# Surrogate-model predictions for real and hypothetical materials (not calculations)

Y2GaMn3 (P4mm, #99)
functional: ML-r2SCAN
resistivity times mean free path along worst axis: 63 ×10⁻¹⁶ Ω m²

LaGa3(BO3)4 (R32)
functional: ML-r2SCAN
largest thickness coupling k2: 2.49 %

Pd6NiAl2 (P-62m, #189)
functional: ML-r2SCAN
magnon bandwidth: 99 meV

CaLaTiGe2 (C2/m, #12)
functional: ML-r2SCAN
Poisson ratio: 0.235

PtSn(10-10)/SrCN2(01-12)
functional: ML-r2SCAN+rVV10
shortest distance across: 2.24 Å

TlInPaBr6 (P-31c, #163)
functional: ML-r2SCAN+rVV10
vibrational free energy (50 K): 11.6 meV/atom

MnNbNi2MoO10 (P1, #1)
functional: ML-r2SCAN+U shifted to the HSE06 gap
refractive index at 589 nm: 2.61

SrLaMn2Co2Ag8Ge2 (R-3m, #166)
functional: ML-r2SCAN
log moment slope with log volume: 0.33

La2Fe4Bi6Pd5Rh6 (P-42m, #111)
functional: ML-r2SCAN
interband ε2 (1.5 eV): 26.7

MnCo10MoIr8 (Immm, #71)
functional: ML-r2SCAN
net magnetic moment: 0.598 μB per atom

NiAlSn4 (P21/m)
functional: ML-r2SCAN
largest spin moment within a sphere: 0.36 μB

Hf2Mg4Zr3TiC2N8 (R-3m, #166)
functional: ML-r2SCAN
cohesive energy: 6.27 eV/atom

V(AsO4)F (Pmmn, #59)
functional: ML-r2SCAN+U
distance to the next valence band of its spin: 0.002 eV

InNiTe4OsPt2 (Pnma, #62)
functional: ML-r2SCAN+rVV10
states at Fermi level: 0.420 per eV per atom

glassy La-Pb-Ta-P-O (cation ratio La:Pb:Ta:P = 40:30:20:10)
functional: ML-r2SCAN+rVV10
remark: a learned potential made the glass
mean bond length: 2.314 Å

La2S2Te (P-3m1)
functional: ML-r2SCAN shifted to the HSE06 gap
onset of direct absorption at 1 per μm: 2.99 eV

WB(001) on top of Zn3Mo2O9(001)
functional: ML-r2SCAN+rVV10 with HSE06 band edges
remark: this method failed a lab check
hole barrier: 2.83 eV

Y9Ta6Al2Ge6Os3Ru4 (R3m)
functional: ML-r2SCAN
reflectance (633 nm): 49.5 %

Ca2Rh3Ir (R-3m, #166)
functional: ML-r2SCAN
resistivity times mean free path: 11.2 ×10⁻¹⁶ Ω m²

CuInTe2(103)/BiOCl(001)
functional: ML-r2SCAN+rVV10
shortest distance across: 3.17 Å

La2NbCoSi3B6 (R3, #146)
functional: ML-r2SCAN
elastic constant (C33): 283 GPa

AlAt2 (P-3m1, #164)
functional: ML-r2SCAN+rVV10 shifted to the HSE06 gap
birefringence at long wavelengths: 0.128

Rb2Pt(NO2)4Cl2 (P21/c, #14)
functional: ML-r2SCAN
elastic constant (C44): 9.3 GPa

CaY4Te5 (I4/m)
functional: ML-r2SCAN+rVV10
lowest plasma frequency: 4.10 eV